Properties predicted by machine learning for materials that may not exist (not calculations).

We ran ML-r²SCAN on V2NiSi (vanadium nickel silicide) [P4/mmm] and found that its plasma frequency is 4.05 eV.
When HfTi2O3 [P-62m] is calculated with ML-r²SCAN, the plasma frequency is 1.42 eV.
When intermetallic Tb3Co7Be2 [R-3m] is calculated with ML-r²SCAN, the plasma frequency is 2.12 eV.
We ran ML-r²SCAN on KLi3Mn4Se8 [Pbcn] and found that its plasma frequency is 1.39 eV.
When intermetallic HoZrCo4 [C2/c] is calculated with ML-r²SCAN, the plasma frequency is 2.50 eV.
When YMg18TiZn3 [Cmcm] is calculated with ML-r²SCAN, the plasma frequency is 3.01 eV.
We ran ML-r²SCAN on PoAuPt6 [P4/mmm] and found that its plasma frequency is 3.93 eV.
We ran ML-r²SCAN on intermetallic Cr2FePt9 [P4/mmm] and found that its plasma frequency is 4.50 eV.
When Ca3Mg21Zn5Ni10 [Cmmm] is calculated with ML-r²SCAN, the plasma frequency is 3.63 eV.
When RbGa2F6 (rubidium gallium fluoride) [F-43m] is calculated with ML-r2SCAN, from the Fermi surface, the mean plasma frequency is 2.94 eV.
We ran ML-r²SCAN on Y4BiAs2 (yttrium bismuth arsenide) [Cmcm] and found that its plasma frequency is 1.99 eV.
We ran ML-r2SCAN+rVV10 on Y8Ge3SbTe4 [R-3m] and found that its plasma frequency is 2.79 eV.
We ran ML-r²SCAN on Co3Pt4Sb [I4/mmm] and found that its plasma frequency is 4.31 eV.
We ran ML-r²SCAN on intermetallic Sc5Mn2Sn8Rh8 [P-62m] and found that its plasma frequency is 2.47 eV.
We ran ML-r²SCAN on ScAl4Te6Pd3Rh2 [P4/mmm] and found that its plasma energy in r2SCAN is 3.10 eV.
We ran ML-r²SCAN on intermetallic Ru4In15Sn [P4/mmm] and found that its plasma frequency is 3.19 eV.